Estimates for ideal, clean interfaces

Q: What does surrogate r2SCAN+rVV10 give for HgIn(01-12) (R-3m) deposited on Al(110) (Fm-3m)?
A: The work of separation W_sep is 1.2 J/m2.

Task: estimate the surrogate r2SCAN+rVV10 result for CuAl2(110) (I4/mcm) deposited on HfN(100) (Fm-3m).
Answer: work of separation W_sep 2.01 J/m2

Q: What does surrogate r2SCAN+rVV10 give for Y(0001) on Ta2Si(112) (CuAl2 structure) (remark: this method has passed no lab check, and failed one on pairs that react)?
A: The work of separation W_sep is 3.17 J/m2.

Q: What does surrogate r2SCAN+rVV10 give for Immm K2PtS2(011) on Pnma CaZrO3(010)?
A: The work of separation W_sep is 0.51 J/m2.

Task: estimate the surrogate r2SCAN+rVV10 result for Cmcm ZrSi2(021) on P63/mmc MnAs(10-10).
Answer: work of separation W_sep 1.82 J/m2

Q: What does surrogate r2SCAN+rVV10 give for Hf(0001) bonded to C49-structured HfSi2(101) (remark: this method has passed no lab check, and failed one on pairs that react)?
A: The work of separation W_sep is 3.84 J/m2.

Q: What does surrogate r2SCAN+rVV10 give for Ba2Nb5O9(001) (P4/mmm) deposited on AgInSe2(101) (I-42d) (remark: this method failed a lab check: work of separation)?
A: The work of separation W_sep is 1.09 J/m2.

Q: What does surrogate r2SCAN+rVV10 give for Cu2GeTe3(101) (Imm2) deposited on Sr(0001) (P6_3/mmc)?
A: The work of separation W_sep is 1.61 J/m2.

Q: What does surrogate r2SCAN+rVV10 give for PtGe(011) (Pnma) deposited on SrPd5(10-10) (P6/mmm)?
A: The work of separation W_sep is 3.09 J/m2.

Q: What does surrogate r2SCAN+rVV10 give for Al(111) on Pd2Si(11−21) (Fe2P structure) (remark: this method has passed no lab check, and failed one on pairs that react)?
A: The work of separation W_sep is 2.7 J/m2.

Q: What does surrogate r2SCAN+rVV10 give for Pt(111) bonded to Al-terminated 211 MAX-structured V2AlC(0001) (remark: this method has passed no lab check, and failed one on pairs that react)?
A: The work of separation W_sep is 5.12 J/m2.

Q: What does surrogate r2SCAN+rVV10 give for ThOTe(001) (P4/nmm) deposited on AgCuS(010) (Cmcm)?
A: The work of separation W_sep is 0.47 J/m2.

Q: What does surrogate r2SCAN+rVV10 give for InBi(102) (P4/nmm) deposited on Rb2Se(111) (Fm-3m) (remark: this method failed a lab check: work of separation)?
A: The work of separation W_sep is 0.44 J/m2.

Task: estimate the surrogate r2SCAN+rVV10 result for ThCl4(001) (I4_1/amd) deposited on SrHfO3(010) (Pnma).
Answer: work of separation W_sep 0.93 J/m2

Task: estimate the surrogate r2SCAN+rVV10 result for ScPd3(100) (Pm-3m) deposited on K2PtS2(011) (Immm) (remark: this method failed a lab check: work of separation).
Answer: work of separation W_sep 1.13 J/m2

Task: estimate the surrogate r2SCAN+rVV10 result for Zr5Te4(110) (I4/m) deposited on TaN(100) (Fm-3m).
Answer: work of separation W_sep 1.31 J/m2